- amorphous Hf87B13 oxynitride with 30% N: ML-r2SCAN meta-GGA (remark: a learned potential made the glass) static relative permittivity 20.8